Neural-network predictions for known or invented materials (not simulated directly).

compound  space group  functional  Im ε_inter at ħω = 0.5 eV
PdSn2H2  I4/mmm  ML-r2SCAN  31.7
CuHf2Ge6  Amm2  ML-r2SCAN  68